Formula & Method & Remark & n-type SBH [eV] \\
\hline
YZn (100) (Pm-3m)/SiGe (110) (F-43m) Schottky contact & ML-r2SCAN+rVV10 with HSE06 band edges & this method failed a lab check & 0.65 \\
Im-3m Ta(110) on Fm-3m RbF(100) & ML-r2SCAN+rVV10 with HSE06 band edges & this method failed a lab check & 0.81 \\
Ag$_{2}$F (01-11) (P-3m1)/SrHfO$_{3}$ (001) (Pnma) Schottky contact & ML-r2SCAN+rVV10 with HSE06 band edges & this method failed a lab check & 3.25 \\
Nb$_{2}$Se (001) (C2/m)/Cu$_{2}$MgSiSe$_{4}$ (110) (Pmn2$_{1}$) Schottky contact & ML-r2SCAN+rVV10 with HSE06 band edges & this method failed a lab check & 0.88 \\
C2/m CoGe(001) on Pbca ZnSb(100) & ML-r2SCAN+rVV10 with HSE06 band edges & this method failed a lab check & 0.61 \\
TiB$_{2}$ (0001) (P6/mmm)/SrO (100) (Fm-3m) Schottky contact & ML-r2SCAN+rVV10 with HSE06 band edges & this method failed a lab check & 1.21 \\
P63/mcm Hf5Al3N(10-10) on F-43m GaAs(110) & ML-r2SCAN+rVV10 with HSE06 band edges & this method failed a lab check & 0.48 \\
TaSi$_{2}$ (0001) (P6$_{4}$22)/GdTaO$_{4}$ (001) (P2/c) Schottky contact, fit 2 & ML-r2SCAN+rVV10 with HSE06 band edges & this method failed a lab check; 4f levels left out & 1.25 \\
Pt (100) (Fm-3m)/Ga$_{2}$AsP (100) (P-4m2) [zincblende (110)] Schottky contact & ML-r2SCAN+rVV10 with HSE06 band edges & this method failed a lab check & 1.00 \\
Zr$_{2}$Ni (101) (I4/mcm)/Nb$_{2}$Se$_{9}$ (010) (P-1) Schottky contact & ML-r2SCAN+rVV10 with HSE06 band edges & this method failed a lab check & 0.61 \\
WC (10-10) (P-6m2)/La$_{2}$O$_{2}$Se (01-11) (P-3m1) Schottky contact & ML-r2SCAN+rVV10 with HSE06 band edges & this method failed a lab check & 1.82 \\
WN (10-10) (P-6m2)/MgCN$_{2}$ (01-12) (R-3m) Schottky contact & ML-r2SCAN+rVV10 with HSE06 band edges & this method failed a lab check & 3.03 \\
NiS (02-21) (R3m)/BN (100) (F-43m) Schottky contact, fit 2 & ML-r2SCAN+rVV10 with HSE06 band edges & this method failed a lab check & 3.89 \\
P4/mmm TaRu(110) on P-3m1 Pd3P2S8(0001) & ML-r2SCAN+rVV10 with HSE06 band edges & this method failed a lab check & 1.08 \\
TaB$_{2}$ (10-11) (P6/mmm)/Sb$_{2}$Te$_{3}$ (0001) (R-3m) Schottky contact & ML-r2SCAN+rVV10 with HSE06 band edges & this method failed a lab check & -0.30 \\
CuAl (11-2) (C2/m)/BaSnO$_{3}$ (100) (Pm-3m) Schottky contact & ML-r2SCAN+rVV10 with HSE06 band edges & this method failed a lab check & -0.55 \\
IrO$_{2}$ (100) (P4$_{2}$/mnm)/AlP (100) (F-43m) Schottky contact & ML-r2SCAN+rVV10 with HSE06 band edges & this method failed a lab check & 1.46 \\
Ru$_{4}$Si$_{3}$ (001) (Pnma)/BaS$_{3}$ (101) (P-42$_{1}$m) Schottky contact & ML-r2SCAN+rVV10 with HSE06 band edges & this method failed a lab check & 1.24 \\
Y$_{5}$Si$_{3}$ (0001) (P6$_{3}$/mcm)/La$_{2}$O$_{3}$ (0001) (P-3m1) Schottky contact & ML-r2SCAN+rVV10 with HSE06 band edges & this method failed a lab check & 1.30 \\
Pt (100) (Fm-3m)/BaMg$_{2}$Bi$_{2}$ (0001) (P-3m1) Schottky contact & ML-r2SCAN+rVV10 with HSE06 band edges & this method failed a lab check & 0.35 \\
P21/c MoO2(10-1) on Pn-3m SiC2N4(110), fit 3 & ML-r2SCAN+rVV10 with HSE06 band edges & this method failed a lab check & 3.26 \\
Im-3m Cs(110) on R-3m Bi2Te3(0001) & ML-r2SCAN+rVV10 with HSE06 band edges & this method failed a lab check & -0.97 \\
Ti (10-11) (P6$_{3}$/mmc)/SiS$_{2}$ (010) (Ibam) Schottky contact & ML-r2SCAN+rVV10 with HSE06 band edges & this method failed a lab check & 2.01 \\
In (101) (I4/mmm)/Mg$_{3}$NF$_{3}$ (100) (Pm-3m) Schottky contact & ML-r2SCAN+rVV10 with HSE06 band edges & this method failed a lab check & 2.13 \\